Rough figures, taken from calculations and perturbed at random.

Approximate PBE0 binding energy (positive if they attract) (S_O(0) + v_Hf(-4) → S_O–v_Hf(-4)) for S on O's site next to a vacancy of Hf in monoclinic HfO2 (P21/c) (remark: S_O–v_Hf can rearrange into a lower defect; v_Hf(-4) may not be converged): 1.85 eV.
Property: binding energy (positive if they attract) (Ga_Mg(+1) + Li_Mg(0) → Ga_Mg–Li_Mg(+1)); system: Li_Mg–Ga_Mg in MgO; approximate HSE06 value: about 0.0 eV.
The value we adopt for the approximate HSE06 binding energy (positive if they attract) (Ga_Si(-1) + Zn_Si(+1) → Ga_Si–Zn_Si(0)) of Zn_Si–Ga_Si in Si is about 0.9 eV.
For H_i–Zn_Ga in GaN, we find the approximate HSE06 binding energy (positive if they attract) (Fermi level at the conduction band's bottom) to be about 1.0 eV.
Within the approximate HSE06 approximation, the binding energy (positive if they attract) (Zn_Ga(0) + H_i(+1) → Zn_Ga–H_i(+1)) for H_i–Zn_Ga in InGaZnO4 (P2/m, an ordered alloy) takes the value -0.2 eV.
[approximate PBE0] The binding energy (positive if they attract) (S_O(0) + v_O(-1) → S_O–v_O(-1)) for Vac_O–S_O in quartz (SiO2) (P3221) is 0.02 eV.
This section concerns Vac_O–N_O in hexagonal La2O3 (remark: the host may rearrange around N_O(+2); a level of N_O–v_O may be missing), whose binding energy (positive if they attract) (N_O(+2) + v_O(+2) → N_O–v_O(+4)) in approximate HSE06 is -0.4 eV.
The predicted binding energy (positive if they attract) (Fermi level at the valence band's top) for Si_Ga–Si_As in GaAs, using approximate HSE06, is about 0.3 eV.
For a system consisting of Cl_C–B_Si in 4H-SiC, the approximate HSE06 binding energy (positive if they attract) (B_Si(-1) + Cl_C(+1) → B_Si–Cl_C(0)) is about 2.51 eV.
In this work, the binding energy (positive if they attract) (Fermi level at the valence band's top) for N on C's site next to P on C's site in C (Fd-3m) at the approximate HSE06 level is about -0.84 eV.
Note that the approximate PBE0 binding energy (positive if they attract) (Al_In(0) + N_O(0) → Al_In–N_O(0)) for N_O–Al_In in bixbyite In2O3 is -0.19 eV.
For Si_C–Mg_C in diamond (C), approximate r2SCAN gives the binding energy (positive if they attract) (Mg_C(-1) + Si_C(0) → Mg_C–Si_C(-1)) as 0.23 eV.
Note on Vac_O–Ga_Hf in HfZrO4 (Pc, an ordered alloy): binding energy (positive if they attract) (Ga_Hf(-1) + v_O(-2) → Ga_Hf–v_O(-3)) with approximate r2SCAN is 1.3 eV.
